1. Ti5InSb2 in I4/mcm: ML-r2SCAN interband ε_2 at 0.75 eV 46.0
2. Ti2GaC(0001)/MgO(100) interface: ML-r2SCAN+rVV10 with HSE06 band edges (remark: this method failed a lab check) p-type Schottky barrier 4.59 eV
3. SrCuScSe2S in Cmcm, Cu vacancy, in the growth that favours it most: ML-r2SCAN with HSE06 band edges (remark: further charges may be stable) charge-state -1 formation energy (E_F at the VB maximum) 0.81 eV
4. monoclinic Sc5SnTe5 (scandium tin telluride) in C2/m: ML-r2SCAN ρλ product along the best axis 33.9 ×10⁻¹⁶ Ω m²
5. cubic Nb-Co-Rh compound NbCo4Rh in F-43m: ML-r2SCAN spin polarisation at the Fermi level -58 %
6. Ru2PdAl3 in Cmmm: ML-r2SCAN absorption cross section per unit volume of a small sphere in water from 400 to 700 nm 16.4 μm²/μm³
7. tetragonal BeO2 (beryllium oxide) in P4/ncc, at 300 kelvin: ML-r2SCAN+U median relaxation time of heat-carrying phonons 12.0 ps
8. orthorhombic WZrB (tungsten zirconium boride) in Pnma: ML-r2SCAN largest phonon band gap 137 cm⁻¹
9. orthorhombic Ag2GeTeS2(110) in Cmc21, from the bulk band edges: ML-HSE06 CBM depth below vacuum 4.51 eV
10. tetragonal Cs3Mg2Cl7 (cesium magnesium chloride) in I4/mmm: ML-r2SCAN+rVV10 m_e* (DOS) 0.45 m_0
11. Y2AlAgSnTe2Se4 in Cmcm: ML-r2SCAN + spin-orbit coupling CB spin-splitting coefficient α 0.0000 eV Å
12. Ni(111) grown on WN(10-10): ML-r2SCAN+rVV10 work function of Ni minus that of WN -0.08 eV